Values estimated by a neural network for materials that may not exist (not calculations):

ML-r2SCAN run on GdNbO6Sn (10-12) surface (space group P-31c) finished: tensile surface stress τ averaged over in-plane directions = 0.9 N/m
ML-r2SCAN run on IrNbNiPd (space group I-4m2) finished: reflectance at 450 nm = 61 %
ML-r²SCAN shifted to the HSE06 gap run on Ni2HgTeO6 (space group C2/m) finished: optical absorption coefficient for vertical transitions at a wavelength of 589 nm = 0 per μm
ML-r²SCAN+rVV10 shifted to the HSE06 gap run on C2H18MgN2O12S2 (space group P-1) finished: V-number = 89
ML-r²SCAN+rVV10 and r²SCAN run on Ba2CO5SeTh (space group Pmn21) finished: max. thickness-shear k² = 1 %
ML-r2SCAN run on FeGa3Pd4 (space group P4/mmm) finished: reflectance at 550 nm = 53 %
ML-r²SCAN+rVV10 run on Ba4S5Sr (space group R-3m) finished: lattice vibrational free energy at 100 K = 20 meV atom⁻¹
ML-r2SCAN run on Ir12ScSi6 (space group R-3m) finished: product of resistivity and electron mean free path along the most favourable axis = 14 ×10⁻¹⁶ Ω m²
ML-r²SCAN+rVV10 and r²SCAN run on PBiS3 (space group P21/m) finished: hole-polaron mass m_pol = 1.4 m_e
ML-r2SCAN run on Al2HfN4Sn (001) surface (space group I-42m), from the bulk band edges finished: CBM depth below vacuum = 3.1 eV
ML-r2SCAN run on thallic fluoride (space group Fd-3m), absolute temperature 300 K finished: C_v-weighted anharmonic phonon linewidth as % of frequency = 6.7
ML-r2SCAN run on Co12NbGa7 (space group R-3) finished: imaginary part of the dielectric constant due to interband transitions at 1 eV = 38